Properties predicted by machine learning for possibly hypothetical materials.

1. BiPb on an a-SiO2 substrate: ML-DFT-r2SCAN (remark: a learned potential made the glass; this method failed a lab check) metal gate effective work function 3.94 eV
2. YS on ZnS(001): ML-DFT-r2SCAN interface energy E_int -0.83 J/m2
3. ZnNi3Si5 (space group P-3m1): ML-DFT-r2SCAN modulus of rigidity (G) 55 GPa
4. junction between InAs and In0.0625Ga0.9375As0.3125Sb0.6875 on GaAs0.375Sb0.625(001): ML-HSE06+SOC (remark: this method failed a lab check) valence band lineup (InAs measured from In0.0625Ga0.9375As0.3125Sb0.6875) -0.43 eV
5. InCsCl2 (space group P4/mmm): ML-r2SCAN+rVV10 electron band mass 0.36 mₑ
6. RhZn2Sr(101) (space group Pnma): ML-DFT-r2SCAN electron work function 2.46 eV
7. TiN(001) on VN(110) (rock salt structure): ML-r2SCAN+rVV10 (remark: this method failed a lab check) ideal work of separation 2.51 J/m2
8. Sc2VGaN (space group P4/mmm): ML-DFT-r2SCAN B_0 129 GPa
9. amorphous As21Se68Te11: ML-r2SCAN+D3 (remark: a learned potential made the glass) formation energy per atom (ΔE_f) 0.04 eV per atom
10. Amm2 BaTiO3(010) on F-43m AlAs(110), fit 2: ML-r2SCAN+rVV10 (remark: this method failed a lab check) ideal work of separation 1.63 J/m2
11. amorphous Sm0.7Sc0.3O1.5 on GaN: ML-r2SCAN with hybrid band edges (remark: a learned potential made the glass; this method failed a lab check; 4f levels left out) conduction-band offset ΔE_c (Sm0.7Sc0.3O1.5 minus GaN) 1.39 eV
12. Ti3Cu4 on a 3C-SiC(001) substrate: ML-r2SCAN with HSE06 band edges (remark: this method failed a lab check) n-SBH 0.21 eV
13. GaSc7 (space group P-6m2): ML-DFT-r2SCAN modulus of rigidity (G) 37.3 GPa
14. CrZnNaF6 (space group P3m1): ML-r2SCAN+U effective mass (holes) 21.6 mₑ
15. NbPd5Al4 (space group P4/mmm): ML-DFT-r2SCAN modulus of rigidity (G) 63 GPa
16. SrMg2Ge4Te6P2Pb2 (space group P3221): ML-DFT-r2SCAN effective mass (holes) 0.55 mₑ